Crystal; Symmetry; System; Functional; Ionization energy [eV]
(21-30) hexagonal Ba₃Co(SiAs)₃ surface; P6₃/m; from the bulk band edges; ML-DFT-HSE06; 2.74
trigonal potassium hexafluorotitanate(IV); P-3m1; (01-12) slab, from the bulk band edges; ML-DFT-HSE06; 10.33
(111) cubic In₃RhO₆ surface; Ia-3; from the bulk band edges; ML-DFT-HSE06; 6.34
(11-1) monoclinic actinium(III) oxide surface; P2₁/c; from the bulk band edges; ML-DFT-HSE06; 5.34
(10-1) monoclinic Sr₂LaNbO₆ surface; P2₁/c; from the bulk band edges; ML-DFT-r2SCAN; 5.62
(0001) trigonal SrMg₂I₆ surface; P-31m; from the bulk band edges; ML-DFT-r2SCAN; 6.76
(110) tetragonal KNaMg₂P₂ surface; P4mm; from the bulk band edges; ML-DFT-HSE06; 3.66
Ca4AsBr5; C2/m; (40-1) surface, from the bulk band edges; ML-DFT-HSE06; 4.91
(110) monoclinic BaZn₂Cd₂B₄S₁₁ surface; Cc; from the bulk band edges; ML-DFT-HSE06; 6.74
(110) tetragonal Sr₃TiO₅ surface; P4/ncc; from the bulk band edges; ML-DFT-HSE06; 4.40
ZrWO5; R3c; (11-20) surface, from the bulk band edges; ML-DFT-HSE06; 9.55
(011) orthorhombic ScSeO₄ surface; Cmcm; from the bulk band edges; ML-DFT-r2SCAN; 7.66